{"compound": "interface of AlGaSb (Al fraction 0.875) with GaSb, coherently strained to (001)-oriented In0.875Al0.125As", "method": "ML-HSE06+SOC", "remark": "this method failed a lab check", "CBO (GaSb − Al0.875Ga0.125Sb) [eV]": -0.24}
{"compound": "Hf3SnO8", "space_group": "Immm", "system": "(001) surface", "method": "ML-r²SCAN", "ionization potential (IP) [eV]": 7.36}
{"compound": "interface between ScPt and AlAs(110)", "method": "ML-r²SCAN", "energy per unit interface area [J m⁻²]": 0.44}
{"compound": "K7Na7Ta2Nb12O28", "space_group": "P-3, #147", "method": "ML-HSE06", "predicted band gap [eV]": 1.59}
{"compound": "HfFe2Pd8", "space_group": "C2/m", "system": "(100) surface", "method": "ML-r²SCAN", "work function [eV]": 4.51}
{"compound": "Al4SbAs3", "space_group": "P-43m, #215", "system": "Si_{Al}, growth conditions most conducive to defect formation", "method": "ML-r2SCAN+rVV10 with HSE06 band edges", "remark": "further charges may be stable", "defect formation energy with E_F halfway between the VBM and CBM [eV]": 0.52}
{"compound": "Mn3Ag19Au5", "space_group": "P-1, #2", "method": "ML-r²SCAN", "predicted band gap [eV]": 0.00}
{"compound": "C12H19BiO3", "space_group": "P-1", "method": "ML-r2SCAN+rVV10", "electron effective mass [m0]": 4.8}
{"compound": "Pb3Se4", "space_group": "Pm-3m, #221", "method": "ML-r2SCAN+rVV10", "predicted band gap [eV]": 0.00}
{"compound": "Ni(001) on top of AlN(11−20) (wurtzite type)", "method": "ML-r2SCAN+rVV10", "remark": "this method failed a lab check", "work of separation W_sep [J m⁻²]": 2.53}
{"compound": "YHfIrGa2", "space_group": "I-4m2, #119", "method": "ML-r²SCAN", "G [GPa]": 45.3}
{"compound": "amorphous 49.2Ta2O5-46.2SiO2-4.6Al2O3 (mol%)", "method": "ML-r²SCAN", "remark": "a learned potential made the glass", "static relative permittivity": 11.3}
{"compound": "SrBiO2Cl", "space_group": "C2/c, #15", "method": "ML-r2SCAN+rVV10", "G [GPa]": 18.8}
{"compound": "P63/m Nb3Se4(10-10) on Fm-3m CsF(100)", "method": "ML-r2SCAN+rVV10", "remark": "this method failed a lab check", "work of separation W_sep [J m⁻²]": 0.72}
{"compound": "a-ZrO2 covered by largely disordered Zn3Os, interfacial oxygen 4.5 nm⁻²", "method": "ML-r²SCAN", "remark": "a learned potential made the glass; this method failed a lab check", "WF_eff [eV]": 4.47}
{"compound": "Ca4B7AsH32", "space_group": "P-4n2, #118", "method": "ML-r²SCAN", "heat of formation [eV atom⁻¹]": -0.35}